These calculated values have been blurred a little, so none is exact.

The predicted binding energy (positive if they attract) (between neutral defects) for the C–C complex (CAl–CAl) in corundum (Al2O3) (remark: the host may rearrange around C_Al–C_Al(0); C_Al–C_Al(0) may not be converged), using approximate HSE06, is 5.42 eV.
Going by approximate HSE06, the binding energy (positive if they attract) (between neutral defects) for the Sr–Sr complex (SrHf–SrHf) in ferroelectric orthorhombic HfO2 should be 0.2 eV.
Using approximate HSE06, we find that the binding energy (positive if they attract) (between neutral defects) for the Si–vacancy complex (SiSc–VSc) in bixbyite Sc2O3 is about 4.3 eV.
Within approximate HSE06, the binding energy (positive if they attract) (between neutral defects) for the Mg–vacancy complex (MgAl–VAl) in rhombohedral perovskite LaAlO3 (remark: the host may rearrange around Mg_Al–v_Al(0)) comes to 1.36 eV.
According to approximate HSE06, the binding energy (positive if they attract) (between neutral defects) for As on N's site next to C on N's site in wurtzite GaN (P63mc) equals 0.4 eV.
For the Mg–W complex (MgIn–WIn) in bixbyite In2O3, the approximate HSE06 binding energy (positive if they attract) (between neutral defects) is about 3.06 eV.
Based on approximate HSE06, the binding energy (positive if they attract) (between neutral defects) for Mg on Ti's site next to Nb on Ti's site in rutile TiO2 (P42/mnm) (remark: sensitive to the host's soft mode) is estimated at about 2.5 eV.
For a system consisting of the As–vacancy complex (AsSi–VSi) in zinc-blende SiGe (long-range-ordered alloy) (remark: As_Si–v_Si(0) can rearrange into a lower defect), the approximate HSE06 binding energy (positive if they attract) (between neutral defects) is about 1.2 eV.
We consider Be on Ga's site next to a vacancy of Ga in β-Ga2O3 (C2/m) (remark: Be_Ga–v_Ga(0) can rearrange into a lower defect; Be_Ga–v_Ga can rearrange into a lower defect; v_Ga can rearrange into a lower defect), for which the approximate HSE06 binding energy (positive if they attract) (between neutral defects) is 0.54 eV.
Applied to S on C's site next to Sn on C's site in C (Fd-3m) (remark: S_C–Sn_C(0) has rearranged away from the named sites; the host may rearrange around S_C–Sn_C(0); S_C–Sn_C(0) may not be converged), approximate HSE06 gives the binding energy (positive if they attract) (between neutral defects) as -0.2 eV.
With the approximate HSE06 functional, the binding energy (positive if they attract) (between neutral defects) for N on P's site next to Te on P's site in zinc-blende GaP (F-43m) works out to about -0.12 eV.
